Output of a DFT surrogate

ML-r²SCAN+rVV10 shifted to the HSE06 gap gives RbNdAgPbBr2Cl5 (I4/mcm) an efficiency of an ideal solar cell 0.5 μm thick by direct absorption of 0.0 %.

ML-r²SCAN+rVV10 shifted to the HSE06 gap gives ordered Zn1.5Cd0.5GeTeS3 (I-42m, tetragonal) an efficiency of an ideal solar cell 0.5 μm thick by direct absorption of 16.3 %.

ML-r²SCAN+rVV10 shifted to the HSE06 gap predicts that C10H22Cl4N2Pt (P21/c, monoclinic) has an efficiency of an ideal solar cell 0.5 μm thick by direct absorption of 0.2 %.

ML-r²SCAN+rVV10 shifted to the HSE06 gap gives Sb8H16Cl2InHg2B8 (P-1, triclinic) an efficiency of an ideal solar cell 0.5 μm thick by direct absorption of 20.4 %.